These calculated values have been blurred a little, so none is exact.

Turning to an interfacial Fe impurity occupying the Al, Ga or In site in the In₀.₅Al₀.₅P-on-In₀.₅Ga₀.₅P(001) heterostructure (sheet concentration of 1.55×10¹⁴ atoms/cm²), the approximate r²SCAN energy relative to the main interface site (in place of Ga, in the second atomic layer of In0.5Ga0.5P) amounts to 0.04 eV.
As for Na_i at the Ge/Si(110) heterointerface (sheet concentration of 1.59×10¹⁴ atoms/cm²), the energy relative to the main interface site (as an interstitial, in the interior of Ge) with approximate HSE06 comes out at 0.0 eV.
The predicted energy relative to the main interface site (as an interstitial, in the interior of Si) for Mg_Ge or Mg_Si at the Si₀.₅Ge₀.₅/Si(110) interface (sheet concentration of 1.19×10¹⁴ atoms/cm²) (remark: another sort of site lies lower; the alloy is an ordered stand-in), using approximate r²SCAN, is 0.24 eV.
The energy relative to the main interface site (in place of Si, in the second atomic layer of Si0.5Ge0.5) that approximate HSE06 assigns to N in place of Ge or Si at the interface of Si0.5Ge0.5 on Ge(001) (1.55×10¹⁴ per cm²) (remark: another sort of site lies lower; the alloy is an ordered stand-in) is 0.01 eV.
Within approximate HSE06, the energy relative to the main interface site (in place of P, in the second atomic layer of InP) for the Te-on-As or Te-on-P substitutional defect at the interface of In₀.₅Al₀.₅As on (001) InP (sheet concentration of 1.43×10¹⁴ atoms/cm²) comes to about 0.0 eV.
Approximate r²SCAN energy relative to the main interface site (in place of Ga, in the third atomic layer of GaAs) for the Si-on-Ga or Si-on-In substitutional defect at the interface of In₀.₂₅Ga₀.₇₅As on (001) GaAs (sheet concentration of 1.56×10¹⁴ atoms/cm²): 0.0 eV.
The approximate HSE06 data give the energy relative to the main interface site (in place of Ga, in the third atomic layer of GaN) for Zn in place of Al or Ga at the interface of AlN on GaN(0001) (2.85×10¹⁴ per cm²) as about 0.02 eV.
